{"compound": "RbTiZrAs3", "space_group": "P21/m", "method": "ML-r²SCAN", "plasma frequency [eV]": 1.46}
{"compound": "rhombohedral Hf4Ta7MoP2C8", "space_group": "R3m, rhombohedral", "method": "ML-r²SCAN", "plasma energy in r2SCAN [eV]": 3.28}
{"compound": "KPd5As3", "space_group": "R-3", "method": "ML-r²SCAN+rVV10, from the Fermi surface", "mean plasma frequency [eV]": 2.76}
{"compound": "ZrPdGa", "space_group": "P-62c", "method": "ML-r²SCAN", "plasma frequency [eV]": 1.70}